# Output of a DFT surrogate for materials that may not exist

Within ML-r2SCAN+rVV10, amorphous Al66Zr25Si9 oxynitride with 6% N (remark: a learned potential made the glass) is found to have a density of 3.78 g/cm³.
Within ML-r2SCAN with HSE06's shift, amorphous 90TiO₂-10WO₃ (mol%) (remark: a learned potential made the glass; this method failed a lab check) is found to have an estimated Tauc gap of 3.94 eV.